Estimates from a network trained on simulations for real and hypothetical materials (not first-principles results).

When tetragonal Nb2MnFeIr2Cu2 (space group P-4m2) is calculated with ML-DFT (r2SCAN), the second-order elastic constant C11 is 299 GPa. When Sc9HfNi2 (space group P4/mmm) is calculated with ML-DFT (r2SCAN), the second-order elastic constant C11 is 100 GPa. When tetragonal lanthanum titanium gallium silicide LaTi2GaSi (space group P4/nmm) is calculated with ML-DFT (r2SCAN), the second-order elastic constant C11 is 147 GPa. When orthorhombic Zr2AsMg (space group Imm2) is calculated with ML-DFT (r2SCAN), the second-order elastic constant C11 is 170 GPa. When tetragonal Fe4PdZn4 intermetallic (space group I4/mmm) is calculated with ML-DFT (r2SCAN), the second-order elastic constant C11 is 221 GPa. We ran ML-DFT (r2SCAN) on Zr3Si2CuZnAl2 (space group Amm2) and found that its second-order elastic constant C11 is 217 GPa. We ran ML-DFT (r2SCAN) on monoclinic titanium platinum boride Ti2PtB3 (space group P2/m) and found that its second-order elastic constant C11 is 468 GPa. When orthorhombic Rb2PtSeS (space group Imm2) is calculated with ML-r²SCAN+rVV10, the second-order elastic constant C11 is 94 GPa.